Surrogate-model predictions for known or invented materials (not first-principles results).

Calculations on a Ni2Si(100) contact to Zr3GeO8(001) with ML-r²SCAN+rVV10 with HSE06 band edges (remark: this method failed a lab check) yield an electron barrier height of 1.5 eV.
With ML-r²SCAN, we obtain for a (10-2)-oriented surface of Fe5 Hf1 P3 (P21/m, no. 11) an E_vac − E_F of 4.2 eV.